| formula | space group | functional | remark | result |
|---|---|---|---|---|
| Ca<sub>12</sub>PtV<sub>7</sub>O<sub>32</sub> | P1 | ML-r²SCAN | - | mean linear thermal expansion at 300 K 9 ppm/K |
| amorphous As80Ti12Mg8 oxide | - | ML-r²SCAN | a learned potential made the glass | estimated gap with tail states 3.1 eV |